Task: estimate the ML-HSE06 result for CoLi2GeO4 [Pna21].
Answer: high-frequency relative permittivity 3.04

Q: What does ML-r²SCAN and r²SCAN+rVV10 give for Ca4TeS3 [R-3m]?
A: The high-frequency relative permittivity is 5.03.

Q: What does ML-r²SCAN and HSE06 give for Y2In3N5 [P2/m]?
A: The high-frequency relative permittivity is 7.20.

Q: What does ML-r2SCAN give for NiZn3TeSe3 [P-3]?
A: The high-frequency relative permittivity is 9.1.

Q: What does ML-HSE06 give for Dy2Ti2Te7 [C2/m]?
A: The high-frequency relative permittivity is 10.4.

Q: What does ML-r2SCAN give for CuSr2Li3Si2O8 [P2]?
A: The high-frequency relative permittivity is 3.12.

Task: estimate the ML-r²SCAN+rVV10 and HSE06 result for the cesium rubidium bromide Cs4RbBr5 [P1].
Answer: high-frequency relative permittivity 2.51

Task: estimate the ML-HSE06 result for Ca2InTaO6 [C2/m].
Answer: high-frequency relative permittivity 3.91